Output of a DFT surrogate for real and hypothetical materials (not simulated directly)

With ML-r2SCAN, we obtain for CaLa2In2GaAgPd4 (space group P4mm) a ΔEf of -0.71 eV per atom.

Calculations on a-Si43As24Ag3Se30 with ML-r2SCAN+rVV10 (remark: a learned potential made the glass) yield a ρ of 3.83 g/cm³.

Calculations on the β-Ga1.75In0.25O3/β-AlGa0.75In0.25O3 heterojunction, strained to β-AlGaO3 (010) with an ML model of a dielectric-dependent hybrid + spin-orbit coupling (remark: this method failed a lab check) yield a CBM of the second layer relative to the first layer of 0.91 eV.

With ML-r2SCAN+rVV10, we obtain for Hf2InP (space group P63/mmc) a ΔEf of -0.90 eV per atom.

Calculations on monolayer SnS on PdBi2 with ML-r2SCAN+rVV10 with HSE06 band edges (remark: this method failed a lab check) yield an n-SBH of 0.79 eV.

With an ML model of a dielectric-dependent hybrid + spin-orbit coupling, we obtain for the SrTi0.25Zr0.75O3/SrSn0.5Hf0.5O3 heterojunction, strained to Ba0.5Pb0.5Hf0.75Sn0.25O3 (001) (remark: this method failed a lab check) a CBM of the second layer relative to the first layer of 1.52 eV.

Calculations on LiAgPtBr6 (space group P-31c) with ML-r2SCAN+rVV10 yield a valence-band hole effective mass of 1.89 m₀.

Calculations on AuAlSe2 (space group P21/m) with ML-r2SCAN+rVV10 yield a shear modulus of elasticity of 15.8 GPa.

Calculations on SrAgScS3 (space group P21/m) with ML-r2SCAN+rVV10 yield a valence-band hole effective mass of 0.85 m₀.

Calculations on BiVTeO6 (space group P-31c) with ML-r2SCAN yield a valence-band hole effective mass of 0.96 m₀.

With an ML model of the study of a defect (r2SCAN, against HSE06's band edges, with one trapped carrier's self-interaction removed), we obtain for interstitial H in BaSrAlNbO6 (space group F-43m) (remark: further charges may be stable) a defect formation energy (DFE) with EF at the center of the band gap, under defect-favoring growth conditions of 1.13 eV.

Calculations on a-Si0.63Mg0.37O0.652N0.652 with ML-r2SCAN+rVV10 (remark: a learned potential made the glass) yield a formation energy E_f of -2.01 eV per atom.

With ML-r2SCAN+rVV10 with HSE06 band edges, we obtain for a MnTiO3(01-12) [R-3]/Mg4Ta2O9(0001) [P-3c1] heterostructure a VBM of the film relative to the substrate of 1.92 eV.

Calculations on Sc4SnS2 (space group Cmcm) with ML-PBEsol yield an electron-phonon resistivity at 300 K of 75 μΩ·cm.

With ML-r2SCAN, we obtain for the (100) surface of Pd5InBi (space group P4/mmm) a surface energy per unit area of 1.22 J/m^2.

With ML-r2SCAN, we obtain for In4O3Al (space group Pmmm) a plasma energy of 4.69 eV.